Estimated by a model fitted to DFT

| compound | symmetry | system | method | result |
|---|---|---|---|---|
| ZnTe | F-43m | O migration by the vacancy mechanism, zinc-blende, on Te's site, paired with a vacancy of Te, charge +4 | ML-r2SCAN | migration barrier 1.27 eV |
| AlAs | - | Cu interstitial in charge state 0, zinc-blende | ML-estimated r2SCAN | migration barrier 0.37 eV |
| θ-Al2O3 | - | P on interstitial sites with charge +1 | surrogate r2SCAN | long-range migration barrier 0.64 eV |
| AlN | P63mc | Ar migration by the interstitial mechanism, wurtzite, charge 0 | surrogate r2SCAN | rate-limiting migration barrier 0.88 eV |
| Si | - | F on the Si site paired with a Si vacancy in charge state 0, diamond-cubic | ML-HSE06 | long-range migration barrier 2.76 eV |
| Y2O3 | - | Cd_Y–V_Y pair in charge state -4, bixbyite | ML-predicted r2SCAN | long-range migration barrier 2.22 eV |
| polar orthorhombic HfO2 | - | O-site I with an adjacent O vacancy, q = +3 | estimated r2SCAN | migration barrier 2.32 eV |
| litharge-type SnO | - | Fe on interstitial sites in charge state 0 | surrogate HSE06 | long-range migration barrier 0.53 eV |